Surrogate-model predictions for real and hypothetical materials.

Calculations on Br1 Cu1 N1 Ni2 (P4/mmm, no. 123) with ML-r²SCAN yield a least unscreened plasma energy over polarisations of 1.95 eV. With ML-r²SCAN, we obtain for As1 Mg4 Rh1 (C2/m, no. 12) a least unscreened plasma energy over polarisations of 2.96 eV.